Compound & Functional & Remark & Density [g/cm³] \\
\hline
amorphous Bi35Zn34H31 oxide & ML-r²SCAN+rVV10 & a learned potential made the glass & 6.88 \\
Ni$_{89}$Ta$_8$Ag$_3$ metallic glass (at.%) & ML-r²SCAN & a learned potential made the glass & 10.28 \\
a-(B$_2$O$_3$)$_{0.418}$(HfO$_2$)$_{0.582}$ & ML-r²SCAN+rVV10 & a learned potential made the glass & 5.48 \\
amorphous Zn47Ga26In19Sn8 oxide & ML-r²SCAN+rVV10 & a learned potential made the glass & 5.89 \\
a-(SiO$_2$)$_{0.53}$(CaO)$_{0.389}$(Al$_2$O$_3$)$_{0.081}$ & ML-r²SCAN+rVV10 & a learned potential made the glass & 2.73 \\
a-(SiO$_2$)$_{0.55}$(WO$_3$)$_{0.45}$ & ML-r²SCAN+rVV10 & a learned potential made the glass & 3.90 \\
amorphous Si53N47 oxynitride with 39% N & ML-r²SCAN+rVV10 & a learned potential made the glass & 3.16 \\
Co$_{82}$Nb$_7$Si$_5$B$_6$ metallic glass (at.%) & ML-r²SCAN & a learned potential made the glass & 8.54 \\
a-(SiO$_2$)$_{0.969}$(Al$_2$O$_3$)$_{0.031}$ & ML-r²SCAN+rVV10 & a learned potential made the glass & 2.23 \\
a-(SiO$_2$)$_{0.837}$(Sc$_2$O$_3$)$_{0.163}$ & ML-r²SCAN+rVV10 & a learned potential made the glass & 2.62 \\
a-(La$_2$O$_3$)$_{0.282}$(SiO$_2$)$_{0.538}$(TiO$_2$)$_{0.179}$ & ML-r²SCAN+rVV10 & a learned potential made the glass & 4.58 \\
a-(GeO$_2$)$_{0.98}$(MgO)$_{0.02}$ & ML-r²SCAN+rVV10 & a learned potential made the glass & 3.61 \\
amorphous As22Sb13S65 & ML-r²SCAN+rVV10 & a learned potential made the glass & 3.30 \\
a-(SiO$_2$)$_{0.728}$(Ta$_2$O$_5$)$_{0.156}$(CaO)$_{0.116}$ & ML-r²SCAN+rVV10 & a learned potential made the glass & 3.88 \\
a-In$_4$Si$_{11}$As$_{41}$Se$_{44}$ (at.%) & ML-r²SCAN+rVV10 & a learned potential made the glass & 4.23 \\
amorphous Ta22Se70S8 & ML-r²SCAN+rVV10 & a learned potential made the glass & 5.75 \\